Estimates, from a fitted model

ML-estimated energy of formation [eV/atom]
vanadium germanide V5Ge2: -0.38
NH4Sc(SO4)2: -1.60
iron carbide Fe4C3: 0.07
Pr-Ga compound Pr3Ga5: -0.73
rubidium cobalt phosphide Rb3CoP2: -0.50
Rb3OBr: -1.52
Sr3Ge2Se2O11: -2.21
magnesium nickel oxide MgNi2O3: -1.87
Er3DyP3As: -1.68
In(HO)3: -1.35
zinc oxide Zn2O: -0.97
cerium hafnium oxide CeHf2O6: -3.77
Cs2RuBr6: -1.23
GaS3: -0.60
Rb-Pd compound RbPd: -0.02
Al2Te4O11: -1.80